Surrogate-model predictions

crystal	space group	system	method	migration barrier [eV]
diamond-cubic silicon	Fd-3m	migration of the Sb interstitial, q=+3	ML-predicted HSE	1.6
corundum aluminum oxide	R-3c	Vac_{Al}-mediated Nb_{Al} diffusion, q=-2	surrogate HSE	2.67
rock-salt zirconium nitride	Fm-3m	Vac_{Zr}-mediated Pt_{Zr} diffusion	estimated r²SCAN	3.68
BAs	F-43m	Ti migration by the vacancy mechanism, zinc-blende, on B's site, paired with a vacancy of B, charge -2	ML-predicted r²SCAN	3.69
zinc-blende cadmium telluride	F-43m	migration of the vanadium interstitial, q=0	ML-estimated r²SCAN	0.62
hexagonal lanthana	P-3m1	migration of the Sc interstitial, q=+3	estimated r²SCAN	1.36
rhombohedral LAO	R-3c	migration of the Si interstitial, q=0	surrogate HSE	1.33
monoclinic hafnia	P2_1/c	Vac_{O}-mediated N_{O} diffusion, q=+1	ML-predicted r²SCAN	2.27